We used a machine-learned model to estimate what the named method would give for every value below; these are not calculations or measurements. Some random noise has been added.

At the estimated HSE06 level, the neutral-pair binding energy (positive when the pair is more stable than its separate neutral parts) for the 1NN complex of an extra Ru atom between lattice sites with a single Sb atom replacing Se in bulk 2H-WSe2 is 1.7 eV.
Here the defect binding energy (pair and separate parts all uncharged, positive means bound) for Be on the Ti sublattice adjacent to substitutional vanadium on the Ti site in TiO2 (P42/mnm) is given by estimated HSE06 as 3.30 eV.
For a system consisting of the nearest-neighbour pair of substitutional F on the O site and the V_Cu defect in cuprite Cu2O, the estimated HSE06 pairing energy (isolated neutral defects minus neutral pair, positive if bound) is 1.98 eV.
For the neutral complex binding energy for an extra Li atom between lattice sites and Ta on the Ti sublattice side by side in anatase TiO2, the estimated HSE06 value is 0.49 eV.
In estimated HSE06, the binding energy (energy released when two neutral defects form a neutral pair) associated with the nearest-neighbour pair of one Y atom in place of a host Mo atom and a single Pt adatom in monolayer MoS2 is 2.5 eV.
Applied to Bi substituting for O next to a single Bi atom replacing O in Al2O3 (C2/m), estimated HSE06 gives the neutral-pair binding energy (positive when the pair is more stable than its separate neutral parts) as 0.5 eV.
In the estimated HSE06 description of C containing one Ni atom in an interstitial position and one Li atom in an interstitial position as nearest neighbours, the neutral-pair binding energy (positive when the pair is more stable than its separate neutral parts) is about 2.91 eV.
Evaluating the neutral-pair binding energy for monolayer WSe2 with the Cr_W substitutional defect sitting right next to S substituting for Se with estimated HSE06 gives about 0.4 eV.
Property: binding energy (energy released when two neutral defects form a neutral pair); system: Sc at an interstitial site as a nearest neighbour of Se at a site normally held by O in Sc2O3 (Ia-3); estimated HSE06 value: 0.3 eV.
The estimated HSE06 data give the neutral complex binding energy for a pair of adjacent defects in WSe2 (P63/mmc) comprising substitutional Co on the W site and the Cr_i defect as 3.33 eV.
For the binding energy (drop in energy from two distant neutral defects to one neutral pair) of monolayer WSe2 containing one Zn atom adsorbed on the sheet and Re substituting for W as nearest neighbours, estimated HSE06 yields about 1.48 eV.
Next is interstitial Li next to the vanadium interstitial in ZrO2 (P21/c) (remark: all defects neutral), where estimated HSE06 puts the binding energy at 0.3 eV.
For the neutral-pair binding energy of a single Hf atom replacing Cd directly beside H at an interstitial site in zinc-blende CdTe, estimated HSE06 yields about 2.0 eV.
Estimated HSE06 puts the defect-defect binding energy for an interstitial Cl atom next to interstitial F in LaAlO3 (remark: all defects neutral) at 0.9 eV.
Turning to Bi on the C sublattice as a nearest neighbour of Cr substituting for Si in SiC (F-43m), the estimated HSE06 complex binding energy (sum of the two neutral formation energies minus that of the neutral pair) amounts to about 2.8 eV.
